Surrogate-model predictions

formula	functional	remark	work of interfacial separation [J m⁻²]
P6/mmm SrAg5(0001) on Cmcm MgTi2O5(001)	ML-estimated r²SCAN+rVV10	this method failed a lab check: work of separation	1.11
cubic Cu(111)/tetragonal Mo2N(001)	ML-estimated r²SCAN+rVV10	-	3.03
cubic SmRh(111)/hexagonal TiB2(10-11)	ML-estimated r²SCAN+rVV10	-	3.39
orthorhombic Ir2Si(001)/hexagonal Hf(10-10)	ML-estimated r²SCAN+rVV10	-	4.99
orthorhombic FeAl6(100)/tetragonal CoSn2(101)	ML-estimated r²SCAN+rVV10	-	1.83
orthorhombic MoGe2(101)/hexagonal V2AlC(0001)	ML-estimated r²SCAN+rVV10	-	4.45
orthorhombic PbBi2S4(001)/monoclinic As2S3(010)	ML-estimated r²SCAN+rVV10	-	0.34
P63/mmc Nd(0001) on C2/m Zn2V2O7(021)	ML-estimated r²SCAN+rVV10	this method failed a lab check: work of separation	2.79
cubic ScSb(100)/orthorhombic NiB(010)	ML-estimated r²SCAN+rVV10	-	1.91
hexagonal Ti3Se4(10-10)/cubic BeSe(110)	ML-estimated r²SCAN+rVV10	this method failed a lab check: work of separation	0.99
Fm-3m Rh2P(110) on Fm-3m CaF2(110)	ML-estimated r²SCAN+rVV10	this method failed a lab check: work of separation	0.79
cubic Pd(111)/cubic Xe(100)	ML-estimated r²SCAN+rVV10	this method failed a lab check: work of separation	0.29
cubic PrH2(111)/orthorhombic InVO4(010)	ML-estimated r²SCAN+rVV10	this method failed a lab check: work of separation	1.97
cubic LaSb(100)/cubic YPt2(111)	ML-estimated r²SCAN+rVV10	-	2.02
P-6m2 WC(10-10) on P6222 NbSi2(10-10)	ML-estimated r²SCAN+rVV10	-	3.58
orthorhombic ScSi(001)/orthorhombic Bi2SiO5(100)	ML-estimated r²SCAN+rVV10	this method failed a lab check: work of separation	2.64
monoclinic TaSb2(001)/tetragonal Hf3Ge2(110)	ML-estimated r²SCAN+rVV10	-	3.68
cubic PdAs2(110)/cubic V3Si(110)	ML-estimated r²SCAN+rVV10	-	4.36
hexagonal MnSb(10-10)/monoclinic TaSe3(10-2)	ML-estimated r²SCAN+rVV10	-	0.5
trigonal La2O2Se(01-11)/tetragonal Th2N2Te(102)	ML-estimated r²SCAN+rVV10	-	0.78
cubic Cu(100)/rhombohedral KHoS2(10-11)	ML-estimated r²SCAN+rVV10	this method failed a lab check: work of separation	0.94
cubic Cu(111)/monoclinic LaNbO4(110)	ML-estimated r²SCAN+rVV10	this method failed a lab check: work of separation	0.8
tetragonal Nb4O5(100)/monoclinic CuAl(001)	ML-estimated r²SCAN+rVV10	-	2.83
I4/mmm Y2BiO2(001) on P63/mmc Nb2AlC(0001)	ML-estimated r²SCAN+rVV10	-	3.2
rhombohedral MoB2(10-11)/rhombohedral KYS2(0001)	ML-estimated r²SCAN+rVV10	this method failed a lab check: work of separation	0.47
cubic ScB12(110)/cubic CoSi(110)	ML-estimated r²SCAN+rVV10	-	3.33
orthorhombic BaPd(010)/hexagonal NbB2(10-11)	ML-estimated r²SCAN+rVV10	-	1.44
cubic Fe(111)/hexagonal PbI2(0001)	ML-estimated r²SCAN+rVV10	this method failed a lab check: work of separation	0.92
orthorhombic HfGe2(010)/rhombohedral BaTiF6(01-12)	ML-estimated r²SCAN+rVV10	this method failed a lab check: work of separation	0.81
tetragonal Cr5B3(001)/hexagonal Re(10-10)	ML-estimated r²SCAN+rVV10	-	6.21
cubic LaMg(100)/cubic CaF2(110)	ML-estimated r²SCAN+rVV10	this method failed a lab check: work of separation	0.64
cubic K(111)/tetragonal NbIr(100)	ML-estimated r²SCAN+rVV10	-	1.43